Estimates, from a fitted model

For each compound: ML-estimated fundamental band gap [eV]; ML-estimated formation enthalpy [eV atom⁻¹]; ML-estimated bulk modulus [GPa]; ML-estimated Young's modulus [GPa]; ML-estimated average volume per atom [Å³]
RbGdZnSe3 (rubidium gadolinium zinc selenide) 2.85 -1.60 29 41.1 29
BiSbErO4Cl 2.33 -2.22 78 97 16.2
Cs8Tb3Cu2Ag3Br24 2.19 -1.69 20 23.2 34
Li2NiSn3O8 (lithium nickel tin oxide) 3.36 -1.94 140 177 10.9
ErCrS3 1.11 -1.61 100 118 18.4
Ca2FeAsO6 2.23 -2.44 160 190 11.3
Sr2FeNa2(SeO)2 1.83 -1.98 52 73 19.5
KPb0.62Sn0.38Cl3 (potassium lead tin chloride) 3.34 -1.60 20 21.4 29